Compound	Theory	Schottky barrier height for electrons [eV]
SrO-terminated SrTiO3(001) (cubic perovskite structure) with a Nb(110) overlayer	ML-r²SCAN+rVV10 with HSE06 band edges	-0.01
Nb2O5(111) (B-type pentoxide structure) with a CoAl(110) overlayer	ML-r²SCAN+rVV10 with HSE06 band edges	0.44
LaScO3(100) (orthorhombic perovskite structure) with a Bi(0001) overlayer	ML-r²SCAN+rVV10 with HSE06 band edges	2.97
Pt(001) on NaTaO3(010) (orthorhombic perovskite structure)	ML-r²SCAN+rVV10 with HSE06 band edges	1.13